compound & theory & remark & estimated E$_g$ (Tauc) [eV] \\
\hline
amorphous Hf$_{0.88}$La$_{0.12}$O$_{1.36}$N$_{0.38}$ & ML-r2SCAN with HSE06's shift & a learned potential made the glass; this method failed a lab check & 3.86 \\
amorphous S$_{46}$Se$_{43}$As$_{11}$ & ML-r2SCAN with HSE06's shift & a learned potential made the glass; this method failed a lab check & 1.80 \\
amorphous HfO$_2$-La$_2$O$_3$-SrO (24.2 mol% La$_2$O$_3$ and 9.9 mol% SrO, balance HfO$_2$) & ML-r2SCAN with HSE06's shift & a learned potential made the glass; this method failed a lab check & 5.42 \\
amorphous Te$_{44}$As$_{42}$Sb$_{14}$ & ML-r2SCAN with HSE06's shift & a learned potential made the glass; this method failed a lab check & 0.63 \\
amorphous Te$_{85}$Si$_{15}$ & ML-r2SCAN with HSE06's shift & a learned potential made the glass; this method failed a lab check & 0.71 \\
amorphous Sb$_{51}$Te$_{22}$P$_{20}$S$_7$ & ML-r2SCAN with HSE06's shift & a learned potential made the glass; this method failed a lab check & 0.35 \\
amorphous Te$_{47}$Ag$_{37}$In$_{16}$ & ML-r2SCAN with HSE06's shift & a learned potential made the glass; this method failed a lab check & 0.85 \\
amorphous Se$_{61}$Sn$_{27}$As$_7$Pb$_5$ & ML-r2SCAN with HSE06's shift & a learned potential made the glass; this method failed a lab check & 1.04 \\
amorphous MgO/HfO$_2$-doped SiO$_2$ (12 mol% MgO and 2 mol% HfO$_2$) & ML-r2SCAN with HSE06's shift & a learned potential made the glass; this method failed a lab check & 6.80 \\
amorphous Se$_{49}$Te$_{34}$Zn$_{17}$ & ML-r2SCAN with HSE06's shift & a learned potential made the glass; this method failed a lab check & 0.85 \\
amorphous Bi$_{0.83}$Sc$_{0.17}$O$_{1.5}$ & ML-r2SCAN with HSE06's shift & a learned potential made the glass; this method failed a lab check & 3.05 \\
amorphous Nb$_2$O$_5$-TiO$_2$-WO$_3$ (27.4 mol% Nb$_2$O$_5$ and 24.2 mol% WO$_3$, balance TiO$_2$) & ML-r2SCAN with HSE06's shift & a learned potential made the glass; this method failed a lab check & 4.03 \\
amorphous Si78La22 oxynitride with 71% N & ML-r2SCAN with HSE06's shift & a learned potential made the glass; this method failed a lab check & 4.32 \\
amorphous Ta$_2$O$_5$-GeO$_2$-ZrO$_2$-HfO$_2$ (25.8 mol% Ta$_2$O$_5$, 23.9 mol% ZrO$_2$ and 12.6 mol% HfO$_2$, balance GeO$_2$) & ML-r2SCAN with HSE06's shift & a learned potential made the glass; this method failed a lab check & 4.97 \\
amorphous Zr$_{0.94}$Ge$_{0.06}$O$_2$ & ML-r2SCAN with HSE06's shift & a learned potential made the glass; this method failed a lab check & 5.07 \\
amorphous La$_2$O$_3$/B$_2$O$_3$-doped SiO$_2$ (15.9 mol% La$_2$O$_3$ and 6.1 mol% B$_2$O$_3$) & ML-r2SCAN with HSE06's shift & a learned potential made the glass; this method failed a lab check & 6.56 \\
amorphous Bi$_{0.7}$Sc$_{0.3}$O$_{1.04}$N$_{0.31}$ & ML-r2SCAN with HSE06's shift & a learned potential made the glass; this method failed a lab check & 2.60 \\
amorphous Ge$_{52}$Ag$_{22}$S$_{14}$Se$_{12}$ & ML-r2SCAN with HSE06's shift & a learned potential made the glass; this method failed a lab check & 0.34 \\
amorphous Hf43Nb26Ca17Li14 oxide & ML-r2SCAN with HSE06's shift & a learned potential made the glass; this method failed a lab check & 4.56 \\
amorphous Nb64Ti36 oxide & ML-r2SCAN with HSE06's shift & a learned potential made the glass; this method failed a lab check & 4.10 \\
amorphous In70Zn18W12 oxide & ML-r2SCAN with HSE06's shift & a learned potential made the glass; this method failed a lab check & 2.81 \\
amorphous Ta$_2$O$_5$-CaO (48.5 mol% CaO, balance Ta$_2$O$_5$) & ML-r2SCAN with HSE06's shift & a learned potential made the glass; this method failed a lab check & 4.89 \\
amorphous Se$_{51}$S$_{22}$Ge$_{18}$Ag$_9$ & ML-r2SCAN with HSE06's shift & a learned potential made the glass; this method failed a lab check & 1.40 \\
amorphous S$_{49}$In$_{40}$Se$_{11}$ & ML-r2SCAN with HSE06's shift & a learned potential made the glass; this method failed a lab check & 1.51 \\
amorphous Te$_{85}$Al$_{15}$ & ML-r2SCAN with HSE06's shift & a learned potential made the glass; this method failed a lab check & 0.64 \\
amorphous Se$_{49}$Ge$_{35}$Sb$_{16}$ & ML-r2SCAN with HSE06's shift & a learned potential made the glass; this method failed a lab check & 0.85 \\
amorphous Ta$_2$O$_5$-doped TiO$_2$ (9.9 mol% Ta$_2$O$_5$) & ML-r2SCAN with HSE06's shift & a learned potential made the glass; this method failed a lab check & 4.07 \\
amorphous SiO$_2$-TiO$_2$-CaO (33 mol% TiO$_2$ and 25 mol% CaO, balance SiO$_2$) & ML-r2SCAN with HSE06's shift & a learned potential made the glass; this method failed a lab check & 4.53 \\
amorphous Si58Zr25Al12P5 oxide & ML-r2SCAN with HSE06's shift & a learned potential made the glass; this method failed a lab check & 5.87 \\
amorphous Se$_{62}$Si$_{25}$Ta$_{13}$ & ML-r2SCAN with HSE06's shift & a learned potential made the glass; this method failed a lab check & 1.93 \\
amorphous Se$_{31}$As$_{29}$Te$_{22}$Ge$_{18}$ & ML-r2SCAN with HSE06's shift & a learned potential made the glass; this method failed a lab check & 1.03 \\
amorphous Ta67Si22Ca11 oxide & ML-r2SCAN with HSE06's shift & a learned potential made the glass; this method failed a lab check & 4.85 \\